Properties predicted by machine learning for possibly hypothetical materials

| Formula | Space group | Theory | Vibrational free energy (100 K) [meV/atom] |
|---|---|---|---|
| Li4Se3 | R-3m | ML-r²SCAN+rVV10 | 35.2 |
| CoN2F2 | P-3m1 | ML-r²SCAN+rVV10 | 63.1 |
| Ni14CuCaO16 | Pmmm, No. 47 | ML-r2SCAN | 59.4 |
| SbUS3 | Cmcm | ML-r2SCAN | 25.7 |
| MoMnF5 | P1, No. 1 | ML-r²SCAN+U | 45.7 |
| Ba2CuSi2O7 | P-421m | ML-r2SCAN | 71.2 |
| scandium dioxide (ScO2) | P-3m1, No. 164 | ML-r²SCAN+U+rVV10 | 68.2 |
| Np2LiK3S6 | C2/m, No. 12 | ML-r²SCAN+rVV10 | 27.7 |
| HgNiTaMgSe2O11 | P2_1/c, No. 14 | ML-r2SCAN | 67.5 |
| Y2Er3C2 | Cmmm | ML-r2SCAN | 31.4 |
| NbAlPtO6 | Cc, No. 9 | ML-r2SCAN | 76.8 |
| MnSn3S5 | I4/mcm, No. 140 | ML-r²SCAN+rVV10 | 23.8 |
| calcium fluoride (CaF2) | C2/c, No. 15 | ML-r2SCAN | 46.1 |
| LiLaSrTe2S | Cmcm, No. 63 | ML-r²SCAN+rVV10 | 20.6 |
| Sr3SnS4 | Pbam, No. 55 | ML-r²SCAN+rVV10 | 22.9 |
| Cu3BaAs2 | C2/m, No. 12 | ML-r2SCAN | 17.0 |
| Na3Li3As2O8 | P21 | ML-r2SCAN | 68.3 |
| SbO3 | Imm2, No. 44 | ML-r2SCAN | 73.3 |
| BeCu2SiTe4 | Pmn2_1, No. 31 | ML-r²SCAN+rVV10 | 28.4 |
| EuPS3 | P2_1/c, No. 14 | ML-r2SCAN | 40.1 |
| AgGaTe2 | P-4m2 | ML-r²SCAN+rVV10 | 11.4 |
| BaPd(SeO3)2 | C2/c | ML-r2SCAN | 57.6 |
| CrBaTeO6 | P-31c, No. 163 | ML-r2SCAN | 67.1 |
| alpha-SrGeP2O8 | - | ML-r2SCAN | 91.6 |